Estimates, from a fitted model

ML-estimated dielectric constant (K6Ca3Si4O14): 9.2
RT ML-estimated static permittivity of Mn0.4Ge0.6Te: 43.8
Reminder to self: ML-estimated elastic modulus of La6Mg23Si = 51 GPa.
The ML-estimated thermal conductivity associated with Ba0.03Mg0.97O is 17 W/m·K.
Slide 4: Pb1.5Bi0.5Pd at a glance
ML-estimated Debye temperature θ_D: 165 K
// K0.7Rb1.3VCuS4: ML-estimated bandgap is 1.85 eV
Sm3O4 has an ML-estimated formation enthalpy of approximately -3.8 eV/at..
Bi2Zr1.96Ti0.04O7 shows an ML-estimated highest phonon frequency of around 796 cm-1.
Sample: Mn2.688Ca0.112Ga. Known ML-estimated Young's modulus: 160 GPa.
Meanwhile, the ML-estimated tensile modulus of B2Rh is 370 GPa.
The room-temperature ML-estimated volume per atom V₀ for Li2BaB2O5 (space group No. 15) is approximately 11.62 Å³.
The ML-estimated Poisson's ratio of Yb2CdS3Se takes the value 0.31.
We study AlSiMo (space group Cmcm), whose ML-estimated shear modulus is 134 GPa.
Here we consider TiOS, which has an ML-estimated effective electron mass of 0.55 m₀.
The ML-estimated bulk modulus B characteristic of Cs2Mg(CO3)2 is 37.2 gigapascals.
Answer: the room-temperature ML-estimated bandgap of LaFe3B3.96As0.04O12 is 3.76 eV.